A fitted model's guesses for materials that may not exist (not calculations):

ML-r²SCAN+rVV10 run on Zr(0001) on MoN-ended MoN(11−20) (δ-MoN structure) (remark: this method failed a lab check) finished: work of separation = 4.7 J/m²
ML-r²SCAN+rVV10 run on interface between Sr(111) and B-terminated MgB2(10−14) (remark: this method failed a lab check) finished: work of separation = 1.7 J/m²
ML-r²SCAN+rVV10 run on Na(110) on HfC(001) (rock salt structure) (remark: this method failed a lab check) finished: work of separation = 0.9 J/m²
ML-r²SCAN+rVV10 run on interface between Tl(0001) and NbN(001) (remark: this method failed a lab check) finished: work of separation = 1.0 J/m²
ML-r²SCAN+rVV10 run on interface between Fe(110) and TiN(110) (remark: this method failed a lab check) finished: work of separation = 3.7 J/m²
ML-r²SCAN+rVV10 run on interface between CuPd(110) and tetragonal zirconia-structured HfO2(001) (remark: this method failed a lab check) finished: work of separation = 1.2 J/m²
ML-r²SCAN+rVV10 run on Cu(111) on Li3PO4(010) (lithiophosphate structure) (remark: this method failed a lab check) finished: work of separation = 0.6 J/m²
ML-r²SCAN+rVV10 run on Sr(111) on YVO4(110) (zircon structure) (remark: this method failed a lab check) finished: work of separation = 1.3 J/m²
ML-r²SCAN+rVV10 run on interface between Y(0001) and C54-structured TiSi2(111) (remark: this method failed a lab check) finished: work of separation = 3.1 J/m²
ML-r²SCAN+rVV10 run on interface between Pd(001) and Ta-terminated Ta2B(001) (remark: this method failed a lab check) finished: work of separation = 5.7 J/m²
ML-r²SCAN+rVV10 run on Pd(111) on HfO2(001) (tetragonal zirconia structure) (remark: this method failed a lab check) finished: work of separation = 1.2 J/m²
ML-r²SCAN+rVV10 run on interface between Rh(111) and WSi2(110) (remark: this method failed a lab check) finished: work of separation = 5.2 J/m²